Estimates, from a fitted model

For each compound: ML-estimated enthalpy of formation ΔH_f [eV/at.]; ML-estimated coefficient of thermal conductivity [W/(m K)]
Cu13Si4 | -0.09, 69
PtTe3 | -0.27, 11.9
PdCd2Tl2Cl8 | -1.12, 0.57
NiS3 [P-421m] | -0.32, 5.9
NdSb3 | -0.72, 11.7
Ru0.8Sb0.2 | 0.01, 14.8
Cu7AsTe6 | -0.10, 0.95
W3Ni3TiLa8O23 | -2.99, 2.10
TaB66 | -0.08, 59
YNa3F6 | -3.58, 2.78
GeSn2 | 0.01, 8.1
CaLiAsO4 [Cmcm] | -2.45, 3.79
ZrPI | -1.25, 3.61
Pd3Rb2 | -0.06, 26.0
Cd3HoAsP2 | -0.61, 2.06
CrHf4 | -0.04, 5.5